Within ML-DFT-r2SCAN, the Cu-Ag compound Cu7Ag3 in C2/m is found to have a maximum plasma frequency of 8.6 eV.
manganese iron germanide (MnFe2Ge3) in Cmmm was studied in ML-DFT-r2SCAN, where its maximum plasma frequency equals 4.1 eV.
hafnium scandium boride (Hf15Sc5B8) in P2/c was studied in ML-DFT-r2SCAN, where its maximum plasma frequency equals 2.2 eV.
indium vanadium selenide (In3VSe2) in Pmm2 was studied in ML-r²SCAN+rVV10, where its maximum plasma frequency equals 4.1 eV.
Within ML-DFT-r2SCAN, BiLa6Sb3S2 in C2/m is found to have a maximum plasma frequency of 3.3 eV.
the Fe-Co-Ga compound Fe2Co5Ga in R-3m was studied in ML-DFT-r2SCAN, where its maximum plasma frequency equals 6.3 eV.
Within ML-DFT-r2SCAN, La3Au3Ga8 in C2/m is found to have a maximum plasma frequency of 3.8 eV.
the La-Pt-Al compound LaPt2Al9 in P6/mmm was studied in ML-DFT-r2SCAN, where its maximum plasma frequency equals 4.0 eV.